Crystal, Symmetry, Case, Method, Remark, Result
W3Co on amorphous SiO2, -, -, ML-r2SCAN, a learned potential made the glass; this method failed a lab check, effective work function (EWF) 4.22 eV
GaF3 (gallium fluoride), "Cmcm, no. 63", -, ML-DD-RSH-CAM, -, predicted VBM–CBM gap 11.21 eV
"amorphous Bi–P–O (20.3 at.% Bi, 14.1 at.% P and 65.6 at.% O)", -, -, ML-r2SCAN+rVV10, a learned potential made the glass, mass density (ρ) 6.55 g/cm3
"amorphous Si–La–Ta–Ti–O–N (15.8 at.% Si, 8.1 at.% La, 6.6 at.% Ta, 6.3 at.% Ti, 43.6 at.% O and 19.6 at.% N)", -, -, an ML model of a learned potential, -, mass density (ρ) 4.94 g/cm3
Ga3AlP4, "P-43m, no. 215", "Al–Ga exchange defect, charge: 0", ML-r2SCAN, -, site-exchange energy for two neighboring atoms -0.01 eV
magnesium telluride/Hg0.0625Cd0.9375S0.25Se0.75 heterojunction (substrate: GaAs(001)), -, -, ML-HSE06 + spin-orbit coupling, this method failed a lab check, valence band offset ΔE_v (positive if lower in the second layer) 0.47 eV
Mn3Po2Te, "Pmmn, no. 59", -, ML-HSE06, -, predicted VBM–CBM gap 1.66 eV
Cd2Sn2GeTe3SeS, P3m1, -, ML-r2SCANh, -, ε(0) 52.5
"Y3Zr on top of a-ZrO2, interfacial oxygen 7 nm⁻²", -, -, ML-r2SCAN, a learned potential made the glass, unrelaxed work of separation 4.01 J/m2
V3ZrC2, "P63/mmc, no. 194", (10-12) slab, ML-r2SCAN, -, γ_surf 2.53 J/m2
CrMnFeGa, "I-4m2, no. 119", -, ML-r2SCAN, -, ħω_p 3.63 eV
Pnnm CrB4(001) on Pm-3m SrZrO3(100), -, -, ML-r2SCAN+rVV10 with HSE06 band edges, this method failed a lab check, Schottky barrier height for electrons 1.76 eV